Rough figures, taken from calculations and perturbed at random

| Compound | Space group | System | Functional | Remark | Binding energy (positive if they attract) (between neutral defects) [eV] |
|---|---|---|---|---|---|
| monoclinic Ga$_2$O$_3$ | - | Zr–Be complex ($\mathrm{Zr_{Ga}}$–$\mathrm{Be_{Ga}}$) | approximate HSE | - | 3.28 |
| zinc-blende Si$_{0.5}$Ge$_{0.5}$ | F-43m | P–B complex ($\mathrm{P_{Si}}$–$\mathrm{B_{Si}}$), long-range-ordered alloy | approximate HSE | B_Si–P_Si(0) can rearrange into a lower defect; B_Si(-1) can rearrange into a lower defect; P_Si(+1) can rearrange into a lower defect | 1.43 |